Machine-learning estimates, not calculations

Task: estimate the ML-estimated r2SCAN result for Ni interstitial migration in tetragonal zirconia (q=0).
Answer: migration barrier 1.37 eV

Task: estimate the ML-predicted r2SCAN result for S interstitial migration in θ-alumina (q=+2).
Answer: migration barrier 0.75 eV

Q: What does ML-predicted r2SCAN give for Nb interstitial migration in 3C-silicon carbide (q=+1)?
A: The migration barrier is 1.65 eV.

Task: estimate the surrogate HSE06 result for diffusion of O-site N via O vacancies in rhombohedral lithium tantalate (q=+3).
Answer: migration barrier 1.74 eV

Q: What does estimated r2SCAN give for B interstitial migration in cuprite cuprous oxide (q=-1)?
A: The migration barrier is 1.12 eV.

Task: estimate the ML-estimated r2SCAN result for diffusion of Si-site Mn via Si vacancies in C54 titanium disilicide.
Answer: migration barrier 1.21 eV

Task: estimate the surrogate r2SCAN result for Hf interstitial migration in bixbyite scandium oxide (q=0).
Answer: migration barrier 2.18 eV

Task: estimate the surrogate HSE06 result for Hf interstitial migration in zinc-blende boron arsenide (q=0).
Answer: migration barrier 2.75 eV

Task: estimate the surrogate r2SCAN result for Te interstitial migration in anatase titanium dioxide (q=+4).
Answer: migration barrier 1.67 eV

Task: estimate the ML-predicted r2SCAN result for Fe interstitial migration in polar orthorhombic hafnium oxide (q=+3).
Answer: migration barrier 2.94 eV

Q: What does ML-predicted HSE06 give for Br migration by the interstitial mechanism in WSe2 [P63/mmc] (bulk 2H, charge +1)?
A: The migration barrier is 0.88 eV.

Q: What does estimated HSE06 give for diffusion of O-site I via O vacancies in α-quartz silica (q=+3)?
A: The migration barrier is 3.92 eV.

Q: What does surrogate r2SCAN give for He interstitial migration in cadmium telluride (CdTe) (q=0)?
A: The migration barrier is 0.6 eV.

Q: What does surrogate r2SCAN give for diffusion of N-site Ag via N vacancies in rock-salt zirconium nitride?
A: The migration barrier is 4 eV.

Task: estimate the estimated r2SCAN result for P interstitial migration in bixbyite indium oxide (q=+3).
Answer: migration barrier 1.68 eV

Q: What does ML-r2SCAN give for diffusion of Si-site Pd via Si vacancies in fluorite-type cobalt disilicide?
A: The migration barrier is 1.74 eV.

Q: What does ML-estimated r2SCAN give for H interstitial migration in platinum (Pt)?
A: The migration barrier is 0.63 eV.

Q: What does ML-r2SCAN give for diffusion of Mg-site Y via Mg vacancies in magnesium oxide (MgO) (q=-1)?
A: The migration barrier is 2.93 eV.

Task: estimate the ML-r2SCAN result for diffusion of Ag-site Cd via Ag vacancies in silver (Ag).
Answer: migration barrier 0.68 eV

Q: What does ML-estimated r2SCAN give for Lu interstitial migration in rhombohedral lanthanum aluminate (q=+3)?
A: The migration barrier is 2.27 eV.

Task: estimate the ML-predicted r2SCAN result for Br interstitial migration in gallium phosphide (GaP) (q=+1).
Answer: migration barrier 1.09 eV

Q: What does surrogate r2SCAN give for diffusion of Ge-site Nb via Ge vacancies in rutile germanium dioxide (q=-3)?
A: The migration barrier is 3.21 eV.

Q: What does ML-HSE06 give for diffusion of O-site Cl via O vacancies in bixbyite yttrium oxide (q=+3)?
A: The migration barrier is 1.8 eV.

Task: estimate the ML-HSE06 result for Bi interstitial migration in rhombohedral yttrium oxyfluoride (q=+3).
Answer: migration barrier 2.19 eV

Task: estimate the ML-r2SCAN result for N migration by the interstitial mechanism in ZnTe [F-43m] (zinc-blende, charge +1).
Answer: migration barrier 0.77 eV

Task: estimate the ML-predicted HSE06 result for Nb interstitial migration in orthorhombic yttrium fluoride (q=+2).
Answer: migration barrier 1.72 eV

Q: What does estimated r2SCAN give for W interstitial migration in gallium arsenide (GaAs) (q=+4)?
A: The migration barrier is 1.81 eV.

Q: What does ML-estimated r2SCAN give for Zr interstitial migration in tetragonal tin monoxide (q=+3)?
A: The migration barrier is 1.09 eV.

Task: estimate the surrogate r2SCAN result for Cr interstitial migration in hexagonal boron nitride (q=+1).
Answer: migration barrier 0.31 eV

Task: estimate the surrogate r2SCAN result for S interstitial migration in rutile tin dioxide (q=-2).
Answer: migration barrier 0.41 eV

Q: What does ML-estimated r2SCAN give for Cd interstitial migration in ordered zinc-blende SiGe (q=+1)?
A: The migration barrier is 0.65 eV.

Task: estimate the ML-estimated r2SCAN result for diffusion of O-site F via O vacancies in tetragonal strontium titanate (q=+1).
Answer: migration barrier 1.75 eV